Rough figures, taken from calculations and perturbed at random

approximate HSE06 predicts that a complex of Mg at a B site and substitutional O on the N sublattice in c-BN (remark: at or just beyond a band edge in HSE06) has a 0/-2 level relative to the VBM of 5.66 eV.